Neural-network predictions for known or invented materials

ML-r²SCAN gives YAgSn in I4₁md, #109 a daylight transmittance of a 10 nm film of 26.7 %.

ML-r2SCAN shifted to the HSE06 gap gives ThV₄O₁₁F₂ in Cmmm, #65 an optical absorption edge at 10 μm⁻¹ (direct transitions only) of 3.81 eV.

ML-r2SCAN with spin–orbit coupling gives Rb₃TlSe₃ in C2/m, #12 a spin splitting of the conduction band of 0.0 meV.

ML-r²SCAN predicts that ErRuPd in Pnma, #62 (remark: 4f moments left out) has a modulus of the electron spin polarization P(E_F) of 1.1 %.

ML-r²SCAN predicts that Cs₃BiB₂ in P1̄, #2 has a net magnetization of 0.000 μB/atom.

ML-r²SCAN gives Mg₂RhAu in P4/mmm, #123 an rms Fermi velocity ⟨v_F²⟩^(1/2) of 8.5 ×10⁵ m/s.

ML-r²SCAN gives ScLiHfS₄ in Imma, #74 an effective hole mass along the crystallographic c axis of 1.02 m_0.

ML-r²SCAN predicts that Hf2Ta3In4MoRh6 in C2 has an unscreened Drude plasma frequency ħω_p of 2.00 eV.